README: all listed values are machine-learned estimates of what the stated method would give and should not be cited as calculations or measurements. Some random noise has been added.

For the trapping energy (energy released when the neutral cluster binds one more neutral interstitial) of a vacant site bordered by four Bi in substitutional positions in Ge (Fd-3m) after capturing Mn at an interstitial site, ML-predicted HSE06 yields 0.7 eV.
For the Mn interstitial sitting between the NbNi3 film and the Si(001) surface (remark: an idealized interface), the segregation energy (minimum dopant energy over interface sites minus its energy within the semiconductor) expected from ML-predicted r2SCAN is -1.7 eV.
The segregation energy per dopant atom for the Sc3Si5/SiGe(001) interface with Sb at a site normally held by Si (remark: an idealized interface), according to ML-predicted r2SCAN, is -1.21 eV.
Property: pair dissociation energy (energy needed to split the neutral pair into isolated neutral defects); system: the nearest-neighbour configuration of a single Zn interstitial and Hf substituting for Ge in SiGe, ordered as zinc blende (the real alloy is random); ML-predicted HSE06 value: 1.4 eV.
Entry for a film of Rh(111) on monoclinic tungsten trioxide-type WO3(010) with an amount of C equivalent to 0.59 ML at the interface (remark: not checked against measurements): ML-predicted r2SCAN relaxed interfacial work of separation = 0.55 J/m².
For an extra Al atom between lattice sites next to substitutional Fe on the Ge site in SiGe (F-43m), the pair dissociation energy (energy needed to split the neutral pair into isolated neutral defects) at the ML-predicted HSE06 level of theory is 2.6 eV.
Result for an extra Co atom between lattice sites sitting between the Na film and the Si(001) surface (remark: an idealized interface), ML-predicted r2SCAN level, energy of segregation (dopant at the optimal interface site minus dopant in the semiconductor): -1.4 eV.
Within ML-predicted r2SCAN, the interface segregation energy (lowest-energy interface site minus semiconductor bulk site) for an interstitial Mo atom located at the Si(110)/WB boundary (remark: an idealized interface) comes to -2.4 eV.
For the interfacial work of separation for the RuAl(110)-on-CrB-type TaB(111) interface carrying H at a coverage of 0.44 ML (remark: not checked against measurements), the ML-predicted r2SCAN value is about 2.9 J/m².
Estimated segregation energy (best interface site versus semiconductor bulk, negative values favour pile-up) for C at an interstitial site at the buried interface of Pd-covered SiGe(001) (remark: an idealized interface) (ML-predicted r2SCAN): about -2.2 eV.
For an overlayer of Cu(001) on rock salt-type ZrC(110) with 14.1 atoms of C per square nanometre at the buried interface (remark: not checked against measurements), the relaxed separation work (lower of the values for leaving the impurity on the film or on the substrate) expected from ML-predicted r2SCAN is 1.5 J/m2.
Q: What is the ML-predicted r2SCAN segregation energy per atom (most stable interface position minus a position inside the semiconductor) for Al at a site normally held by Si at the boundary between Si(001) and a film of Zr5Te4 (remark: an idealized interface)? A: -1.78 eV.
For Cr(110) on niobium monoxide-type NbO(110) with 13.3 atoms of Cl per square nanometre trapped beneath the film (remark: this method has passed no lab check, and failed one on pairs that react), the impurity-modified work of separation expected from ML-predicted r2SCAN+rVV10 is 2.0 J/m2.
At the ML-predicted r2SCAN level, the dopant segregation energy (best interface site relative to the semiconductor interior, negative if the interface is preferred) for an extra Fe atom between lattice sites where amorphous Hf0.5Zr0.5O1.45N0.36 meets Si(001) (remark: an idealized interface; a learned potential made the glass) is about -0.8 eV.
Turning to the Ta interstitial next to substitutional Re on the Si site in Si (Fd-3m), the ML-predicted HSE06 neutral-pair binding energy (positive when the pair is more stable than its separate neutral parts) amounts to about 2.4 eV.
Evaluating the defect-defect binding energy for a single Li atom replacing Al as a nearest neighbour of an extra Nb atom between lattice sites in AlN (P63mc) (remark: all defects neutral) with ML-predicted HSE06 gives 9.2 eV.
Method: ML-predicted HSE06; property: pair binding energy; structure: the Re-on-Hf substitution immediately neighbouring a vacancy on the O sublattice in polar orthorhombic HfO2 (remark: all defects neutral); value: 3.2 eV.
Method: ML-predicted HSE06; property: binding energy; structure: SiGe (F-43m) containing S at a site normally held by Si and Ru at a site normally held by Si as nearest neighbours (remark: all defects neutral); value: 1.81 eV.
